These calculated values have been blurred a little, so none is exact

approximate hybrid DFT (HSE06) run on 4H-SiC (P63mc), B on Si's site next to vanadium (V, which isn't a vacancy) on Si's site finished: Eb (EF at the VBM, isolated defects minus complex) = 0.73 eV
approximate HSE06 run on diamond cubic Si (Fd-3m), Cl atom at an interstitial site beside C substituting for Si finished: energy lowering upon pairing, C_Si(0) + Cl_i(+1) → C_Si–Cl_i(+1) = 0.29 eV